Estimates, from a fitted model

Columns: ML-estimated highest phonon frequency [cm⁻¹]; ML-estimated enthalpy of formation from the elements [eV per atom]; ML-estimated shear modulus μ [gigapascals]; ML-estimated Young's modulus [GPa]
Ca2AlFeO5 790 -2.93 63 166
CaIr0.3Rh0.7O3 680 -1.97 65 170
MnCu2O4 680 -1.24 51 133
Nb3O6Sn 750 -2.45 64 163
NaMnC2 1200 0.08 50 121
Ba2SrWO6 820 -2.97 41 108
Ce0.95Dy0.05B2C2 1300 -0.53 100 239
Mg0.97Zn0.03I2 260 -1.25 10 25.5
tetragonal KAgIr2 (P4/mmm, no. 123) 260 0.17 35 94
cubic SmSb12Rh4 (Im-3, no. 204) 220 -0.46 50 126
NaO5 1300 -0.43 9 23.8
Fe0.94Pb0.06Cl2 330 -1.16 13 33.9
ZrNiYb4 180 -0.18 16 41.2
Ca0.2Sr1.8NaIO6 740 -2.10 47 115
KSeCNi 1300 -0.31 15 39.5
Mg2As0.15P1.85O7 1200 -2.84 64 163
triclinic K2SnSe3 (P-1, no. 2) 260 -1.02 8 20.7
MnPS2.6Se0.4 580 -0.68 19 46.2
FeKO8W2 1000 -2.12 23 58
Ca3Sc2Bi2S9 340 -1.67 31 76
FeAl2Se4 410 -0.89 21 55
Sr2Ni3As2O2 450 -1.35 43 109
NaO1.99S0.01 1200 -0.95 13 34.2
Rb3TmV2O8 940 -2.74 26 65
Rb2NaMn(CN)6 2100 -0.20 11 27.7
Rb2NaGa0.99Cr0.01F6 530 -3.10 27 64
CsBH3.2F0.8 2300 -0.95 6.2 15.5
LaSeBr 200 -2.32 21 54
Ba2Al2H2OF10 1600 -3.51 28 70
Co2Cl2O7 1100 -0.48 23 59
cubic PPdSb (F-43m, no. 216) 360 -0.41 48 129
ZrC0.82O0.18 610 -1.46 160 388